Machine-learning estimates, not calculations

The Si_{Hf}–C_{i} center in monoclinic hafnia was studied in surrogate DFT-HSE06, where its E_bind (> 0 is attractive) for (Si_{Hf}-C_{i})[4−] formed from Si_{Hf}[2−] + C_{i}[2−] equals 0.85 eV.
The Al_{Si}–O_{i} center in alpha-quartz silicon dioxide [P3221] was studied in ML-DFT-HSE06, where its E_bind (> 0 is attractive) for Fermi level at the conduction band minimum equals -1.47 eV.